Estimates for ideal, clean interfaces

LiTl(100) deposited on AgCd₂GaS₄(100); surrogate r²SCAN+rVV10 (remark: this method failed a lab check: work of separation); separation work: 1.3 J/m2
titanium dioxide (112) (I4₁/amd) deposited on Bi₂TeO₆(010); surrogate r²SCAN+rVV10; separation work: 1.39 J/m2
chrome carbide (001) deposited on palladium monosilicide (011); surrogate r²SCAN+rVV10; separation work: 3.4 J/m2
zinc selenide (111)B deposited on CaIn₂P₂(0001); surrogate r²SCAN+rVV10; separation work: 1.07 J/m2
beryllium sulfide (110) deposited on Sr₃SiO(100); surrogate r²SCAN+rVV10; separation work: 0.68 J/m2
rhenium(0001) deposited on ruthenium monosilicide (100); surrogate r²SCAN+rVV10 (remark: this method failed a lab check: work of separation); separation work: 4.66 J/m2
P-6m2 NbN(10-11) on C2/m TiO(20-1); surrogate r²SCAN+rVV10; separation work: 2.75 J/m2
Sr₂SnS₄(100) deposited on aluminum arsenide (110); surrogate r²SCAN+rVV10; separation work: 0.82 J/m2
titanium aluminum carbide 312 (0001) deposited on YAg(111); surrogate r²SCAN+rVV10; separation work: 3.03 J/m2
erbium antimonide (100) deposited on zinc chromite (100); surrogate r²SCAN+rVV10 (remark: this method failed a lab check: work of separation); separation work: 2.07 J/m2
LaCu₂(0001) deposited on vanadium monoboride (010); surrogate r²SCAN+rVV10; separation work: 3.95 J/m2
titanium nitride (100) deposited on potassium oxide (111); surrogate r²SCAN+rVV10 (remark: this method failed a lab check: work of separation); separation work: 0.33 J/m2
yttrium fluoride (010) covered by calcium(111); surrogate r²SCAN+rVV10 (remark: this method failed a lab check: a work of adhesion's change between two substrates); ideal work of separation (W_sep): 0.57 J/m2
P63/mmc Mg(0001) on I4/mmm KAgO(101); surrogate r²SCAN+rVV10 (remark: this method failed a lab check: work of separation); separation work: 0.8 J/m2
P63mc ZnO(11-20) on P42/mbc SeO2(100); surrogate r²SCAN+rVV10; separation work: 0.46 J/m2
argon(100) deposited on barium bromide (100); surrogate r²SCAN+rVV10; separation work: 0.12 J/m2
titanium monoboride (101) covered by cobalt(0001); surrogate r²SCAN+rVV10 (remark: this method has passed no lab check, and failed one on pairs that react); ideal work of separation (W_sep): 3.85 J/m2
molybdenum(111) deposited on diiridium phosphide (110); surrogate r²SCAN+rVV10; separation work: 4.81 J/m2
tetrapalladium sulfide (001) deposited on germanium(110); surrogate r²SCAN+rVV10 (remark: this method failed a lab check: work of separation); separation work: 3.28 J/m2
I4/mcm Co2B(101) on Fm-3m Rb2S(110); surrogate r²SCAN+rVV10 (remark: this method failed a lab check: work of separation); separation work: 0.9 J/m2
lanthanum oxyfluoride (101) deposited on boron arsenide (111)B; surrogate r²SCAN+rVV10; separation work: 0.56 J/m2
ytterbium disilicide (101̄1) deposited on praseodymium scandate (100); surrogate r²SCAN+rVV10 (remark: this method failed a lab check: work of separation); separation work: 1.44 J/m2
P4/mmm K2PdCl4(001) on I-42m Zr3GeO8(001); surrogate r²SCAN+rVV10; separation work: 0.25 J/m2
tantalum(100) deposited on tantalum phosphide (103); surrogate r²SCAN+rVV10; separation work: 4.05 J/m2
P-3m1 ThCu2P2(0001) on R-3m KDyS2(0001); surrogate r²SCAN+rVV10; separation work: 0.38 J/m2
dicobalt silicide (001) deposited on NdHg(100); surrogate r²SCAN+rVV10; separation work: 3.29 J/m2
Mo₂GaC(101̄0) deposited on actinium dihydride (110); surrogate r²SCAN+rVV10; separation work: 1.51 J/m2
NbGa₃(112) deposited on Nb₃Te₄(101̄0); surrogate r²SCAN+rVV10; separation work: 1.54 J/m2
calcium carbonate (0001) deposited on lithium niobite (0001); surrogate r²SCAN+rVV10; separation work: 0.74 J/m2
Hf₂Ge(211) deposited on thorium monophosphide (100); surrogate r²SCAN+rVV10; separation work: 2.02 J/m2
VIr₃(100) deposited on platinum monogermanide (001); surrogate r²SCAN+rVV10; separation work: 4.08 J/m2
CuMnAs(001) deposited on aluminum phosphide (110); surrogate r²SCAN+rVV10 (remark: this method failed a lab check: work of separation); separation work: 1.83 J/m2